Estimates, from a fitted model

Columns: ML-estimated average volume per atom [Å³]; ML-estimated isotropic shear modulus [GPa]; ML-estimated thermal conductivity k [W m⁻¹ K⁻¹]; ML-estimated Young's modulus [GPa]
Ca3CuSiO6 = 12.53 50 2.49 133
BaAsCO4 = 15.91 20.7 1.78 52
NaBeH3 = 9.83 22.0 5.4 51
LiCa3IrO6 = 11.90 45.6 2.66 120
Nd3Ge3S2 = 22.9 45.1 10.7 112
SmSe2CBrH5O8 = 13.00 14.9 1.10 38.6
Li17Al12 (space group I-43m) = 16.70 27.5 53 64
TiPdAl (space group Pnma, no. 62) = 15.52 54 16.3 146
PrSb2Co2 = 19.61 46.3 11.7 121
ZnSe1.99Te0.01 = 21.4 27.3 1.86 72
NaSc3Si2O8F2 (space group C2/c) = 11.73 65 3.35 168
KAuBr4O12 = 16.05 11.4 1.29 29.5
GaP0.97Bi0.03 = 20.6 53 33.0 130
ZrMgTl = 21.8 44.9 9.8 113
SrAl3Zn2 = 20.4 42.1 37.3 103
Sr3Ga2CoS5Br4 = 25.9 15.5 1.08 40.3
Yb4Cd2Si7O22 = 12.41 59 3.82 164
Cu2BaGeTe4 = 29.6 18.0 1.04 45.9
CsZrBeF7 = 15.89 16.7 1.30 41.7
Ce2(Al2Ga)3 = 20.3 47.5 18.3 119
NaVNiO4 = 11.89 43.9 3.75 112
NbCu2HS5 = 19.78 16.7 2.48 42.3
NbCoSi2 = 13.31 121 19.2 311
Cs2V4S2O17 = 15.16 20.5 1.67 52